Estimates from a network trained on simulations for known or invented materials.

Q: What does ML-r2SCAN+U give for Ag2ZnCoF7 (Imma)?
A: The average electron effective mass is 8.2 m0.

Task: estimate the ML-r²SCAN result for Rb<sub>3</sub>Ca<sub>21</sub>Co<sub>3</sub>W<sub>2</sub>N<sub>23</sub> (Pbcn).
Answer: average electron effective mass 7.7 m0

Task: estimate the ML-r2SCAN+rVV10 result for Zr<sub>4</sub>Te<sub>3</sub>H<sub>4</sub>SeBr<sub>4</sub> (P-1).
Answer: average electron effective mass 1.32 m0

Task: estimate the ML-r2SCAN+rVV10 result for Si24H12F8I2N6O2 (P-1).
Answer: average electron effective mass 1.62 m0

Task: estimate the ML-r2SCAN+rVV10 result for ZnI<sub>2</sub> (P4<sub>2</sub>/nmc).
Answer: average electron effective mass 0.34 m0

Task: estimate the ML-r²SCAN result for Ba<sub>3</sub>Li<sub>6</sub>Si<sub>3</sub>H<sub>28</sub>C<sub>32</sub> (F-43m).
Answer: average electron effective mass 1.24 m0

Q: What does ML-r²SCAN give for apatite-type Ba<sub>5</sub>(AsO<sub>4</sub>)<sub>3</sub>Cl?
A: The average electron effective mass is 0.47 m0.

Q: What does ML-r²SCAN give for Mg2Sm3CrS8 (R-3m)?
A: The average electron effective mass is 0.95 m0.